Note: every value here is a machine-learned estimate of the named method's result; none was calculated or measured. Some random noise has been added.

The binding energy (drop in energy from two distant neutral defects to one neutral pair) that estimated HSE06 assigns to one cobalt atom adsorbed on the sheet and a single hafnium adatom side by side in ML MoSe2 is 2.1 eV.
Our estimated HSE06 estimate of the Eb for neutral pair from neutral constituents (positive = bound) for a gallium substitutional paired with an aluminum substitutional in diamond-cubic germanium is 0.34 eV.
What does estimated r2SCAN give for the relaxed film-substrate work of separation of an interface holding chlorine at 13.1 atoms per nm² between CuAu(101) and TiSi(210) (remark: not checked against measurements)? 1.2 J/m².
The solute segregation energy (energy with the dopant at its preferred interface site less that with it in the semiconductor) for a single carbon atom replacing Ge at the PtGa2 (fluorite type)/Ge(111) interface (remark: an idealized interface), according to estimated r2SCAN, is about 0.7 eV.
